Read every value below as a machine-learned estimate of what the stated method would give, not as a calculation or measurement. Some random noise has been added.

Entry for a complex of a ruthenium dopant on a germanium site and a hafnium interstitial in zinc-blende SiGe (an ordered alloy): ML-predicted HSE06 pairing energy (positive = bound) for neutral defects = 1.9 eV.
For a vacancy decorated with three Ga and one Be on adjacent substitutional sites in germanium (remark: all defects neutral), we find the ML-predicted HSE06 cumulative binding energy to be 2.3 eV.
If ML-predicted HSE06 is used for a pair made of C at an interstitial site and an O atom occupying a Ge lattice site (C(i)–O(Ge)) in zinc blende Si0.5Ge0.5 (compositionally ordered alloy), the resulting binding energy (positive if bound) for neutral pair from neutral constituents is 3.0 eV.
Note on interstitial O next to interstitial Pd in diamond-cubic Ge (Fd-3m): binding energy (neutral defects, positive means attraction) with ML-predicted HSE06 is 0.7 eV.
We consider one lithium atom in an interstitial position attached to the vacancy-dopant cluster Te2V in diamond cubic Si (Fd3̄m, No. 227), for which the ML-predicted HSE06 sequential binding energy (energy with which the preformed neutral cluster holds one further neutral interstitial) is 1.0 eV.
With ML-predicted HSE06, the binding energy (neutral pair from neutral constituents, energy released on pairing) for the vacancy-hafnium pair (V_Ge–Hf_Ge) in zinc-blende GeSi (F-43m, No. 216, ordered arrangement of the alloy atoms) is 2.7 eV.
For the defect in diamond-cubic germanium (Fd-3m) made by adding boron at an interstitial site to the vacancy-centred N4V cluster, the trap binding energy (last interstitial only, all species neutral, positive if trapped) at the ML-predicted HSE06 level of theory is 3.7 eV.
If ML-predicted HSE06 is used for Nb on Si's site next to Ti on Si's site in diamond cubic Si (Fd-3m), the resulting complex binding energy for neutral pair from neutral constituents (isolated defects minus complex) is 2.1 eV.
This section concerns the complex formed when an extra sodium atom between lattice sites joins the vacancy-centred C4V cluster in diamond-cubic germanium (remark: all defects neutral), whose interstitial-to-cluster binding energy in ML-predicted HSE06 is 4.3 eV.
The total binding energy (fully separated minus clustered, neutral charge states throughout) obtained with ML-predicted HSE06 for the dopant-decorated vacancy SiAs2V in Ge is about 3.3 eV.
ML-predicted HSE06 predicts the pairing energy (energy released on pairing) for neutral defects for an aluminum-for-silicon substitution complexed with interstitial nitrogen in zinc-blende Si$_{0.5}$Ge$_{0.5}$ (F$\bar{4}$3m, ordered alloy phase) to be about 1.3 eV.
Checked the ML-predicted HSE06 association energy for neutral pair from neutral constituents (isolated defects minus complex) for a defect pair of Ru in an interstitial position and a substitutional Be atom in Si and got 2.5 eV.
Checked the ML-predicted HSE06 E_bind (neutral defects, positive means attraction) for H_Ge–O_i in diamond-cubic Ge (Fd-3m) and got 1.9 eV.
